Machine-learning estimates, not calculations

Zr(0001) on TiO2(110) (brookite structure)
functional: estimated r²SCAN+rVV10
remark: this method failed a lab check: a work of adhesion's change between two substrates
work of separation: 3.14 J/m²

hafnium diboride (10$\bar{1}$1)/YRh$_{2}$ (111) junction
functional: estimated r²SCAN+rVV10
work of separation: 3.65 J/m²

Ni$_{3}$Sn$_{4}$ (100)/BaPd (111) junction
functional: estimated r²SCAN+rVV10
work of separation: 2.15 J/m²

scandium monosulfide (100)/ditantalum silicide (112) junction
functional: estimated r²SCAN+rVV10
work of separation: 1.9 J/m²

potassium antimonide (10$\bar{1}$1)/germanium selenide (100) junction
functional: estimated r²SCAN+rVV10
work of separation: 0.55 J/m²

LiTa$_{3}$O$_{8}$ (110)/Cu$_{2}$SiS$_{3}$ (010) junction
functional: estimated r²SCAN+rVV10
work of separation: 0.61 J/m²

aluminum (111)/Zr$_{2}$Se (010) junction
functional: estimated r²SCAN+rVV10
work of separation: 2.34 J/m²

bcc tungsten (100)/terbium monotelluride (100) junction
functional: estimated r²SCAN+rVV10
work of separation: 2.66 J/m²